Formula & Space group & Method & Result \\
\hline
monoclinic CaP$_{3}$O$_{9}$ & Cc & ML-DFT-r2SCAN & A^U 1.2 \\
orthorhombic LaPt$_{3}$Si$_{2}$ & Imma & ML-DFT-r2SCAN & product of bulk resistivity and mean free path (ρ$_{0λ}$) along the optimal axis 14 ×10⁻¹⁶ Ω m² \\
NbP (001) (I4$_{1}$md)/Co$_{2}$FeAl (100) (Fm$\bar{3}$m) interface, coincidence cell 2 & - & ML-r2SCAN+rVV10 & minimum atom–atom distance between film and substrate 2.4 Å \\
Pr2Nb2Zn & Immm & ML-DFT-r2SCAN & absorptive part of the interband relative permittivity at 0.75 eV 58 \\